Estimates for ideal, clean interfaces

- P213 PdGa(100) on I-42d SiO2(001): ML-estimated r²SCAN+rVV10 (remark: this method failed a lab check: work of separation) work of separation 1.76 J/m²
- Ti5Se4 (100) (I4/m)/FeCo (110) (Pm-3m): ML-estimated r²SCAN+rVV10 work of separation 2.31 J/m²
- Nb4AlC3 (0001) (P63/mmc)/Ag3Sn (100) (Pmmn): ML-estimated r²SCAN+rVV10 work of separation 3.55 J/m²
- I4/m Nb21S8(100) on Fm-3m DyH2(111): ML-estimated r²SCAN+rVV10 work of separation 1.87 J/m²
- Ir (111)–WC-terminated W2C (110) interface: ML-estimated r²SCAN+rVV10 (remark: this method has passed no lab check, and failed one on pairs that react) work of separation 4.61 J/m²
- NbIr3 (100) (Pm-3m)/RuO2 (101) (P42/mnm): ML-estimated r²SCAN+rVV10 work of separation 4.24 J/m²
- RbLaO2 (0001) (R-3m)/RbLuSe2 (0001) (R-3m): ML-estimated r²SCAN+rVV10 work of separation 0.11 J/m²
- Tm (0001) (P63/mmc)/NbN (100) (Fm-3m): ML-estimated r²SCAN+rVV10 work of separation 2.98 J/m²
- Sr (111)–Mo2N (101) interface: ML-estimated r²SCAN+rVV10 (remark: this method has passed no lab check, and failed one on pairs that react) work of separation 2.48 J/m²
- Fe(110) on MoSi2(110) (molybdenum disilicide structure): ML-estimated r²SCAN+rVV10 (remark: this method has passed no lab check, and failed one on pairs that react) work of separation 4.42 J/m²
- Mn3Ga (001) (I4/mmm)/LaSe (100) (Fm-3m): ML-estimated r²SCAN+rVV10 work of separation 1.61 J/m²
- MoSi2 (101) (I4/mmm)/PbTe (110) (Fm-3m): ML-estimated r²SCAN+rVV10 (remark: this method failed a lab check: work of separation) work of separation 1 J/m²
- HfH2 (112) (I4/mmm)/HfB2 (10-11) (P6/mmm): ML-estimated r²SCAN+rVV10 work of separation 2.59 J/m²
- AgCuS (001) (Cmcm)/ZnSe (111)A (F-43m): ML-estimated r²SCAN+rVV10 work of separation 1.51 J/m²
- Ca2SiO4 (100) (Pnma)/Ba3MgNb2O9 (11-20) (P-3m1): ML-estimated r²SCAN+rVV10 work of separation 1.19 J/m²
- Ru7B3 (10-10) (P63mc)/Rb2TeCl6 (100) (Fm-3m): ML-estimated r²SCAN+rVV10 (remark: this method failed a lab check: work of separation) work of separation 0.64 J/m²